Source of all values: a machine-learned model estimating the named method's output, not calculations or measurements. Some random noise has been added.

Applied to the Ag_B substitutional defect next to F at an interstitial site in zinc-blende BAs (remark: all defects neutral), ML-predicted HSE06 gives the defect-pair binding energy as 1.47 eV.
The ML-predicted HSE06 functional places the binding energy (drop in energy from two distant neutral defects to one neutral pair) for one Zr atom in place of a host Mg atom immediately neighbouring Te substituting for O in MgO at -0.3 eV.
Next is substitutional Zn sitting between the amorphous Dy0.9Si0.1O1.55 film and the SiGe(001) surface (remark: an idealized interface; a learned potential made the glass), where ML-predicted r2SCAN puts the interface segregation energy (lowest-energy interface site minus semiconductor bulk site) at about -0.08 eV.
Here the neutral-pair binding energy (positive when the pair is more stable than its separate neutral parts) for Zn on the Si sublattice as a nearest neighbour of a single Nb interstitial in SiGe, ordered as zinc blende (the real alloy is random) is given by ML-predicted HSE06 as 1.97 eV.
What does ML-predicted HSE06 give for the association energy (energy released on pairing, with all species neutral) of N at a site normally held by Ge immediately neighbouring Te at a site normally held by Ge in germanium? 2.4 eV.
With ML-predicted r2SCAN, the interface segregation energy for Ga substituting for Si where amorphous Zr0.9Y0.1O1.95 meets Si(001) (remark: an idealized interface; a learned potential made the glass) is 0.1 eV.
According to ML-predicted r2SCAN, the relaxed work of separation (cost per unit area of detaching the film, with the impurity on the more favourable face) for Pt(001) deposited over 7.9e14 atoms/cm² of F on sinoite-type Si2N2O(110) (remark: not checked against measurements) equals about 0.37 J/m2.
The ML-predicted r2SCAN energy of segregation (dopant at the optimal interface site minus dopant in the semiconductor) for a single Mo interstitial at the plane of contact between CuTe and Si(110) (remark: an idealized interface) is about -2.0 eV.
Evaluating the total binding energy (energy released on assembling the neutral cluster from isolated neutral defects) for a vacancy with one S and one Ga on neighbouring lattice sites in Si with ML-predicted HSE06 gives about 4.4 eV.
The short answer is that the ML-predicted r2SCAN interfacial work of separation for CoSi2(111) (fluorite structure) covered first with a sheet density of 3.1e14 Cr atoms per cm² and then with CuZn(110) (remark: not checked against measurements) is about 2.0 J/m2.
As for the Pd interstitial bound to a vacant site bordered by one Sb in substitutional positions in Si, the neutral-interstitial binding energy with ML-predicted HSE06 comes out at 3.12 eV.
The ML-predicted HSE06 data give the binding energy (cost of moving the two defects far apart, all species neutral) for a single N atom replacing Te and one Ga atom in place of a host Cd atom on neighbouring sites in zinc-blende CdTe as 2.02 eV.
For Fe(110) on Pt-ended delafossite-type PtCoO2(0001) with N at a coverage of 0.33 ML where the two meet (remark: not checked against measurements), ML-predicted r2SCAN gives the relaxed work of separation (cost per unit area of detaching the film, with the impurity on the more favourable face) as about 4.1 J/m2.
Going by ML-predicted HSE06, the incremental binding energy (separate cluster and interstitial minus the combined complex, all neutral) for a cluster of one Zn substituted next to a vacancy in germanium after capturing the Cr_i defect should be 2.88 eV.
For a system consisting of Zn substituting for Si at the Si(111) face beneath a layer of Zr2Cu (remark: an idealized interface), the ML-predicted r2SCAN segregation energy (final minus initial energy as the dopant leaves the semiconductor interior for the best interface site) is about -1.8 eV.
Going by ML-predicted HSE06, the total binding energy (energy released on assembling the neutral cluster from isolated neutral defects) for a dopant-vacancy complex of composition Sb2V in silicon should be 3.3 eV.
